Surrogate-model predictions

Within surrogate r²SCAN+rVV10, hexagonal Co (10$\bar{1}$1)/tetragonal NbPd$_{3}$ (101) is found to have an ideal work of separation (W$_{sep}$) of 4.88 J m⁻².
Within surrogate r²SCAN+rVV10, TaN (11$\bar{2}$0) [P$\bar{6}$m2]/trigonal MgAl$_{2}$C$_{2}$ (0001) (remark: this method failed a lab check: work of separation) is found to have an ideal work of separation (W$_{sep}$) of 2.95 J m⁻².
Within surrogate r²SCAN+rVV10, MgCu2-type YPt$_{2}$ (100)/hexagonal Sr (0001) is found to have an ideal work of separation (W$_{sep}$) of 2.21 J m⁻².
Within surrogate r²SCAN+rVV10, hexagonal ZnO (0001)B/rhombohedral Ge$_{4}$As$_{2}$Te$_{7}$ (0001) is found to have an ideal work of separation (W$_{sep}$) of 0.65 J m⁻².
Within surrogate r²SCAN+rVV10, Pnma GaO2H(100) on R-3m RbDyO2(10-14) is found to have an ideal work of separation (W$_{sep}$) of 0.86 J m⁻².
cubic LaNi$_{2}$ (110)/tetragonal TaRu (101) was studied in surrogate r²SCAN+rVV10, where its ideal work of separation (W$_{sep}$) equals 3.67 J m⁻².
Within surrogate r²SCAN+rVV10, orthorhombic ZrGe$_{2}$ (010)/tetragonal Cu$_{2}$CdSnS$_{4}$ (001) (remark: this method failed a lab check: work of separation) is found to have an ideal work of separation (W$_{sep}$) of 1.79 J m⁻².
Within surrogate r²SCAN+rVV10, cubic Sc$_{3}$InN (111)/rhombohedral Ge$_{4}$As$_{2}$Te$_{7}$ (0001) (remark: this method failed a lab check: work of separation) is found to have an ideal work of separation (W$_{sep}$) of 1.59 J m⁻².
Within surrogate r²SCAN+rVV10, face-centered cubic Al (100)/rhombohedral RbPrSe$_{2}$ (10$\bar{1}$1) (remark: this method failed a lab check: work of separation) is found to have an ideal work of separation (W$_{sep}$) of 0.4 J m⁻².
Within surrogate r²SCAN+rVV10, L12 Ni$_{3}$Si (110)/monoclinic TaSe$_{3}$ (001) is found to have an ideal work of separation (W$_{sep}$) of 2.47 J m⁻².
Within surrogate r²SCAN+rVV10, P4mm BaTiO3(110) on I-42d CuAlSe2(110) is found to have an ideal work of separation (W$_{sep}$) of 1.45 J m⁻².
Within surrogate r²SCAN+rVV10, orthorhombic VB (001)/tetragonal BaTe$_{2}$ (101) (remark: this method failed a lab check: work of separation) is found to have an ideal work of separation (W$_{sep}$) of 1.95 J m⁻².
3C-Ag (110)/cubic Ir (110) was studied in surrogate r²SCAN+rVV10, where its ideal work of separation (W$_{sep}$) equals 3.17 J m⁻².
fcc Cu (100)/B3 BeTe (100) was studied in surrogate r²SCAN+rVV10 (remark: this method failed a lab check: work of separation), where its ideal work of separation (W$_{sep}$) equals 1.68 J m⁻².
Within surrogate r²SCAN+rVV10, cubic TiRu (100)/orthorhombic PtO$_{2}$ (100) (remark: this method failed a lab check: work of separation) is found to have an ideal work of separation (W$_{sep}$) of 6.25 J m⁻².
cubic Co$_{2}$MnGa (110)/P-Ti$_{3}$AlC (111) was studied in surrogate r²SCAN+rVV10, where its ideal work of separation (W$_{sep}$) equals 4.33 J m⁻².
Within surrogate r²SCAN+rVV10, MgCu2-type YPt$_{2}$ (111)/hexagonal Ru (0001) is found to have an ideal work of separation (W$_{sep}$) of 4.13 J m⁻².
Within surrogate r²SCAN+rVV10, orthorhombic AlInN$_{2}$ (110) [wurtzite (10-10)]/tetragonal La$_{2}$Pd$_{2}$O$_{5}$ (100) is found to have an ideal work of separation (W$_{sep}$) of 2.07 J m⁻².
rhombohedral Ni$_{3}$Se$_{2}$ (10$\bar{1}$1)/orthorhombic In$_{4}$Se$_{3}$ (010) was studied in surrogate r²SCAN+rVV10 (remark: this method failed a lab check: work of separation), where its ideal work of separation (W$_{sep}$) equals 0.54 J m⁻².
cubic Cs$_{2}$TeBr$_{6}$ (111)/trigonal Pd$_{3}$P$_{2}$S$_{8}$ (0001) was studied in surrogate r²SCAN+rVV10, where its ideal work of separation (W$_{sep}$) equals 0.09 J m⁻².
Fd-3m MgCu2(110) on Pm-3m ScRh3(111) was studied in surrogate r²SCAN+rVV10, where its ideal work of separation (W$_{sep}$) equals 3.3 J m⁻².
Within surrogate r²SCAN+rVV10, α-Tl (0001)/rhombohedral MnTiO$_{3}$ (0001) (remark: this method failed a lab check: work of separation) is found to have an ideal work of separation (W$_{sep}$) of 0.8 J m⁻².
Within surrogate r²SCAN+rVV10, P63/mmc La(0001) on P4/mmm MnPd(101) is found to have an ideal work of separation (W$_{sep}$) of 2.81 J m⁻².
Within surrogate r²SCAN+rVV10, tetragonal VNi$_{3}$ (101)/tetragonal CuInSe$_{2}$ (101) (remark: this method failed a lab check: work of separation) is found to have an ideal work of separation (W$_{sep}$) of 2.71 J m⁻².